Machine-learning estimates, not calculations

P63/mmc AuSn(0001) on R-3 ZnTiO3(0001) | estimated r²SCAN+rVV10 (remark: this method failed a lab check: work of separation) | work of separation (WoS): 0.71 J/m²